Machine-learning estimates, not calculations

A complex of the oxygen self-interstitial and a missing hafnium atom in monoclinic hafnium dioxide was studied in estimated HSE06 (remark: shallow levels aren't counted), where its transition level above valence band (-2/-4) equals 2.47 eV. Within ML-estimated HSE06, a complex of oxygen substituting for carbon and beryllium substituting for silicon in 3C-silicon carbide [F-43m] is found to have a binding energy (positive if they attract) (Be_Si(-1) + O_C(+2) → Be_Si–O_C(+1)) of 2.27 eV. Within ML-HSE06, Y on Al's site next to interstitial H in alpha-Al2O3 [R-3c] is found to have a binding energy (positive if they attract) (Y_Al(0) + H_i(+1) → Y_Al–H_i(+1)) of 0.31 eV.